Estimated by a model fitted to DFT

1. P42/n Hf3Ge(100) on Cmc21 Bi2SiO5(100): ML-estimated r²SCAN+rVV10 (remark: this method failed a lab check: work of separation) work of interfacial separation 4.4 J/m^2
2. Nb2C(100)/MoSe2(0001) stack: ML-estimated r²SCAN+rVV10 (remark: this method failed a lab check: work of separation) work of interfacial separation 1.5 J/m^2
3. P63/mmc Tc(0001) on P63/mmc AuSn(10-11): ML-estimated r²SCAN+rVV10 work of interfacial separation 2.8 J/m^2
4. Pm-3m LaSn3(110) on R-3m CuInO2(11-20): ML-estimated r²SCAN+rVV10 (remark: this method failed a lab check: work of separation) work of interfacial separation 1.8 J/m^2
5. NbAu2(10-10)/Hf2Ge(112) stack: ML-estimated r²SCAN+rVV10 work of interfacial separation 4.5 J/m^2
6. Ti5Si4(101)/TmIn3(110) stack: ML-estimated r²SCAN+rVV10 work of interfacial separation 2.4 J/m^2
7. Cr(100)/Tm2O2S(01-11) stack: ML-estimated r²SCAN+rVV10 (remark: this method failed a lab check: work of separation) work of interfacial separation 1.9 J/m^2
8. V3Si(100)/TiAl(001) stack: ML-estimated r²SCAN+rVV10 work of interfacial separation 4.4 J/m^2
9. TaSi2(0001)/Tm2O2S(0001) stack: ML-estimated r²SCAN+rVV10 (remark: this method failed a lab check: work of separation) work of interfacial separation 1.8 J/m^2
10. Fm-3m Al(111) on P63/mmc Na3P(0001): ML-estimated r²SCAN+rVV10 (remark: this method failed a lab check: work of separation) work of interfacial separation 0.7 J/m^2
11. ScGe(010)/InGaP2(100) [zincblende (110)] stack: ML-estimated r²SCAN+rVV10 (remark: this method failed a lab check: work of separation) work of interfacial separation 1.5 J/m^2
12. CuAu3(111)/NdGa2(0001) stack: ML-estimated r²SCAN+rVV10 work of interfacial separation 2.7 J/m^2
13. ZnPdF6(01-12)/La2TiO5(001) stack: ML-estimated r²SCAN+rVV10 work of interfacial separation 1.2 J/m^2
14. TiAl3(001)/Bi2Al4O9(010) stack: ML-estimated r²SCAN+rVV10 (remark: this method failed a lab check: work of separation) work of interfacial separation 1.6 J/m^2
15. P63/m Ti3Se4(10-10) on F-43m NbFeSb(110): ML-estimated r²SCAN+rVV10 (remark: this method failed a lab check: work of separation) work of interfacial separation 1.6 J/m^2
16. CaAg(010)/SrZn2P2(10-11) stack: ML-estimated r²SCAN+rVV10 (remark: this method failed a lab check: work of separation) work of interfacial separation 0.9 J/m^2
17. Im-3m W(110) on P21/c TaON(111): ML-estimated r²SCAN+rVV10 (remark: this method failed a lab check: work of separation) work of interfacial separation 2.9 J/m^2
18. TaSi2(10-11)/SnS(100) stack: ML-estimated r²SCAN+rVV10 (remark: this method failed a lab check: work of separation) work of interfacial separation 1 J/m^2
19. MoP(0001)/PbTe(100) stack: ML-estimated r²SCAN+rVV10 (remark: this method failed a lab check: work of separation) work of interfacial separation 2.7 J/m^2
20. Ta2B(101)/LaBi(100) stack: ML-estimated r²SCAN+rVV10 work of interfacial separation 2.1 J/m^2
21. Pd(110)/GeSe(100) stack: ML-estimated r²SCAN+rVV10 (remark: this method failed a lab check: work of separation) work of interfacial separation 2.6 J/m^2
22. Y(0001) coating on Ta-ended tungsten carbide-type TaN(0001): ML-estimated r²SCAN+rVV10 (remark: this method has passed no lab check, and failed one on pairs that react) work of separation (WoS) 3.5 J/m^2
23. Pm-3m VTc(110) on R-3m PdCoO2(01-12): ML-estimated r²SCAN+rVV10 work of interfacial separation 3.6 J/m^2
24. Fd-3m HfW2(111) on P4/nmm Bi2OS2(001): ML-estimated r²SCAN+rVV10 (remark: this method failed a lab check: work of separation) work of interfacial separation 3.3 J/m^2